Machine-learning estimates, not calculations

The Mo_Ga-Sn_Ga pair in zinc-blende GaAs was studied in estimated HSE06 (remark: shallow levels aren't counted), where its +1/0 ionization level above the VBM equals 0.91 eV. Within ML-predicted HSE06, the O_Hf-Te_O complex in HfZrO4 in Pc (an ordered alloy) (remark: shallow levels aren't counted) is found to have a ε(-3/-4) − E_V of 4.34 eV. One In atom in place of a host Hf atom as a nearest neighbour of substitutional Nb on the Hf site in monoclinic HfO2 was studied in surrogate HSE06 (remark: shallow levels aren't counted), where its transition level above valence band (+1/0) equals 0.35 eV. Within ML-HSE06, a single Ti atom replacing Zr as a nearest neighbour of an extra Li atom between lattice sites in monoclinic ZrO2 (remark: shallow levels aren't counted) is found to have a E(+1/0) − E_VBM of 3.38 eV. Zn replacing an Al atom beside Fe on the Al site in alpha-Al2O3 in R-3c was studied in estimated HSE06 (remark: shallow levels aren't counted), where its (+1/0) level measured from the valence band maximum equals 0.95 eV. Sn substituting for Si immediately neighbouring Li on the Si sublattice in ZrSiO4 in I41/amd was studied in ML-HSE06 (remark: shallow levels aren't counted), where its 0/-1 level, VBM-referenced equals 1.53 eV. Within ML-HSE06, indium in place of one carbon atom beside cadmium substituting for silicon in 3C-SiC in F-43m (remark: shallow levels aren't counted) is found to have an energy of the +1/0 transition above the valence band top of 0.72 eV. The Ga_O-Cr_i complex in quartz-type GeO2 was studied in ML-estimated HSE06 (remark: shallow levels aren't counted), where its +1/0 level, VBM-referenced equals 4.16 eV. Within ML-estimated HSE06, a complex of an extra Cu atom between lattice sites and Cd occupying one Si site at nearest-neighbour separation in alpha-quartz SiO2 in P3221 (remark: shallow levels aren't counted) is found to have a -1/-3 level, VBM-referenced of 7.35 eV. Within surrogate HSE06, one Si atom in place of a host Ga atom and the Cu_Ga substitutional defect side by side in CuAu-type InGaAs2 (an ordered alloy) (remark: shallow levels aren't counted) is found to have a transition level for 0/-1 relative to the VBM of 0.09 eV. Within surrogate HSE06, a Ga atom occupying a Mg site next to P replacing an O atom in B1 MgO (remark: shallow levels aren't counted) is found to have a ε(0/-2) above the valence band maximum of 6.14 eV. The Hf_W-Sn_W complex in tungstenite (WS2) in P63/mmc was studied in ML-HSE06 (remark: shallow levels aren't counted), where its transition level above valence band (0/-1) equals 0.11 eV.